Predictions of a model fitted to DFT for real and hypothetical materials

Within ML-r²SCAN+rVV10 with HSE06 band edges, P63/mmc Ta2AlC(0001) on R-3c Al2O3(01-12) (remark: this method failed a lab check) is found to have an n-type SBH of 3.35 eV. a-Zr-Sn-O (cation ratio Zr:Sn = 53:47) was studied in ML-r²SCAN+rVV10 (remark: a learned potential made the glass), where its density ρ equals 5.95 g/cm^3. Within ML-DFT-r2SCAN, the AlGaN$_{2}$(0001)–Tm interface is found to have an interfacial energy γ of -2.46 J m⁻². Sr2CaZn6Co8Cu (Amm2) was studied in ML-DFT-r2SCAN, where its E$_{f}$ equals -0.04 eV/atom. Within ML-DFT-r2SCAN, Co-W-Ta-Cr amorphous alloy (15 at.% W, 7 at.% Ta and 6 at.% Cr, balance Co) (remark: a learned potential made the glass; the modulus is about 15% above a fully relaxed glass's) is found to have a modulus of elasticity of 174 GPa. Within ML-r²SCAN with hybrid band edges, the GaP/amorphous Ga$_{2}$O$_{3}$ interface (remark: a learned potential made the glass; this method failed a lab check) is found to have a ΔE$_{c}$ (Ga$_{2}$O$_{3}$ relative to GaP) of -0.52 eV. Within ML-DFT-HSE06, Cs$_{2}$B$_{2}$As$_{2}$O$_{9}$ (P$\bar{1}$) is found to have an estimated bandgap energy of 6.09 eV. the Ge(110)–Hf interface was studied in ML-DFT-r2SCAN, where its interfacial energy γ equals -0.90 J m⁻².